Estimated by a model fitted to DFT

Crystal, Symmetry, System, Functional, Result
diamond cubic elemental silicon, -, Ni_i-O_i pair, surrogate HSE06, association energy (energy cost of separating the pair) for Ni_i[0] + O_i[0] ⇌ (Ni_i–O_i)[0] 0.36 eV
HfO2 (hafnium(IV) oxide), Pca21, Ca_Hf-Te_O pair, ML-predicted HSE06, association energy (energy cost of separating the pair) for Ca_Hf[2-] + Te_O[2-] ⇌ (Ca_Hf–Te_O)[4-] 0.07 eV
HfSiO4, I41/amd, Cd on Si's site next to interstitial F, ML-HSE06, association energy (energy cost of separating the pair) for neutral defects 1.22 eV
zinc-blende AlAs, F-43m, Ta on Al's site next to interstitial Mn, ML-predicted HSE06, association energy (energy cost of separating the pair) for Ta_Al[2+] + Mn_i[+] ⇌ (Ta_Al–Mn_i)[3+] -0.52 eV
wurtzite aluminium nitride, -, As_N-Ca_Al pair, surrogate HSE06, association energy (energy cost of separating the pair) for neutral defects 1.04 eV
monoclinic gallium sesquioxide, -, Cl_O-Na_i pair, surrogate HSE06, association energy (energy cost of separating the pair) for neutral defects -0.34 eV
argutite (germanium(IV) oxide), -, Ga_Ge-Ga_Ge pair, ML-predicted HSE06, association energy (energy cost of separating the pair) for Ga_Ge[-] + Ga_Ge[0] ⇌ (Ga_Ge–Ga_Ge)[-] 0.23 eV
HfZrO4, Pc, "Fe on Zr's site next to Sr on Hf's site, an ordered alloy", surrogate HSE06, association energy (energy cost of separating the pair) for Fe_Zr[0] + Sr_Hf[2-] ⇌ (Fe_Zr–Sr_Hf)[2-] 0.47 eV